formula  symmetry  theory  Drude plasma energy ħΩ_p [eV]
orthorhombic OsAgNi2Cu5Be  Cmce, no. 64  ML-r2SCAN  3.97
cubic CuCo6Zr12  Im-3, no. 204  ML-r2SCAN  1.99